{"formula": "Zr(0001)/single-layer HfS₂ contact", "xc": "ML-r2SCAN+rVV10 with HSE06 band edges", "remark": "this method failed a lab check", "electron injection barrier [eV]": 0.45}
{"formula": "VN(100)/single-layer PdS₂ contact", "xc": "ML-r2SCAN+rVV10 with HSE06 band edges", "remark": "this method failed a lab check", "electron injection barrier [eV]": 0.43}
{"formula": "monolayer SnS on Zn(0001)", "xc": "ML-r2SCAN+rVV10 with HSE06 band edges", "remark": "this method failed a lab check", "electron injection barrier [eV]": 0.89}
{"formula": "Pd(100)/single-layer GeSe contact", "xc": "ML-r2SCAN+rVV10 with HSE06 band edges", "remark": "this method failed a lab check", "electron injection barrier [eV]": 0.84}
{"formula": "NiTe₂/single-layer MoSSe (Se side down) contact", "xc": "ML-r2SCAN+rVV10 with HSE06 band edges", "remark": "this method failed a lab check", "electron injection barrier [eV]": 0.96}
{"formula": "monolayer PdSe2 on Nb(110)", "xc": "ML-r2SCAN+rVV10 with HSE06 band edges", "remark": "this method failed a lab check", "electron injection barrier [eV]": 1.10}
{"formula": "Fe(110)/single-layer h-BN contact", "xc": "ML-r2SCAN+rVV10 with HSE06 band edges", "remark": "this method failed a lab check", "electron injection barrier [eV]": 2.20}
{"formula": "monolayer ZrS2 on Sb(01-12)", "xc": "ML-r2SCAN+rVV10 with HSE06 band edges", "remark": "this method failed a lab check", "electron injection barrier [eV]": 0.27}
{"formula": "monolayer ZrNCl on Ta(111)", "xc": "ML-r2SCAN+rVV10 with HSE06 band edges", "remark": "this method failed a lab check", "electron injection barrier [eV]": -0.14}
{"formula": "IrO₂(110)/single-layer SnSe₂ contact", "xc": "ML-r2SCAN+rVV10 with HSE06 band edges", "remark": "this method failed a lab check", "electron injection barrier [eV]": 0.49}
{"formula": "VSe₂/single-layer SnSe₂ contact", "xc": "ML-r2SCAN+rVV10 with HSE06 band edges", "remark": "this method failed a lab check", "electron injection barrier [eV]": 0.26}
{"formula": "monolayer PtS2 on Pd(111)", "xc": "ML-r2SCAN+rVV10 with HSE06 band edges", "remark": "this method failed a lab check", "electron injection barrier [eV]": 1.26}
{"formula": "PtTe₂/single-layer SnSe contact", "xc": "ML-r2SCAN+rVV10 with HSE06 band edges", "remark": "this method failed a lab check", "electron injection barrier [eV]": 0.93}
{"formula": "PtTe/single-layer WSSe (Se side down) contact", "xc": "ML-r2SCAN+rVV10 with HSE06 band edges", "remark": "this method failed a lab check", "electron injection barrier [eV]": 1.44}
{"formula": "monolayer WS2 on Ru(0001)", "xc": "ML-r2SCAN+rVV10 with HSE06 band edges", "remark": "this method failed a lab check", "electron injection barrier [eV]": 0.78}
{"formula": "Sc(0001)/single-layer HfSe₂ contact", "xc": "ML-r2SCAN+rVV10 with HSE06 band edges", "remark": "this method failed a lab check", "electron injection barrier [eV]": 0.16}
{"formula": "VSe₂/single-layer phosphorene contact", "xc": "ML-r2SCAN+rVV10 with HSE06 band edges", "remark": "this method failed a lab check", "electron injection barrier [eV]": 1.17}
{"formula": "ZrTe₂/single-layer BiOCl contact", "xc": "ML-r2SCAN+rVV10 with HSE06 band edges", "remark": "this method failed a lab check", "electron injection barrier [eV]": 0.32}
{"formula": "VTe₂/single-layer BiOI contact", "xc": "ML-r2SCAN+rVV10 with HSE06 band edges", "remark": "this method failed a lab check", "electron injection barrier [eV]": 0.05}
{"formula": "TaN(100)/single-layer BiOBr contact", "xc": "ML-r2SCAN+rVV10 with HSE06 band edges", "remark": "this method failed a lab check", "electron injection barrier [eV]": -0.81}
{"formula": "Cu(111)/single-layer antimonene contact", "xc": "ML-r2SCAN+rVV10 with HSE06 band edges", "remark": "this method failed a lab check", "electron injection barrier [eV]": 0.69}
{"formula": "Ru(101̄0)/single-layer TiS₃ contact", "xc": "ML-r2SCAN+rVV10 with HSE06 band edges", "remark": "this method failed a lab check", "electron injection barrier [eV]": 0.05}
{"formula": "Ga(010)/single-layer BiOCl contact", "xc": "ML-r2SCAN+rVV10 with HSE06 band edges", "remark": "this method failed a lab check", "electron injection barrier [eV]": -0.19}
{"formula": "Cu₃Au(111)/single-layer ZrSe₂ contact", "xc": "ML-r2SCAN+rVV10 with HSE06 band edges", "remark": "this method failed a lab check", "electron injection barrier [eV]": 0.23}